## Rh(001) on Ta2C(01−12) (anti-CdI2 structure)
ML-r2SCAN+rVV10 results
remark: this method failed a lab check
reversible work per unit area to separate the interface into two free surfaces: 5.06 J m⁻²

## monoclinic Nb₂TiSe₆ [C2/m]
ML-r2SCAN+rVV10 results
E_f: -1.07 eV per atom

## cubic ZrBi₉P₅O₁₉ [P4̄3n]
ML-HSE results
E_f: -1.66 eV per atom

## monoclinic La₃Pt₃Ga₈ [C2/m]
ML-r²SCAN results
ω_p: 3.03 eV

## orthorhombic Ni₂Cu₃Ga [Cmcm]
ML-r²SCAN results
K_0: 176 GPa

## Bi3Tb3Mo2Se13 [P312], (0001) surface
ML-r2SCAN+rVV10 results
remark: 4f levels left out
ionization energy: 6.00 eV

## monoclinic zinc tungstate, Al substituting for W
ML-DD-RSH-CAM results
remark: further charges may be stable
(0/−) charge transition level above the VBM: 2.39 eV

## tetragonal FeRh₄Ni₇ [P4/mmm]
ML-r²SCAN results
estimated energy gap: 0.00 eV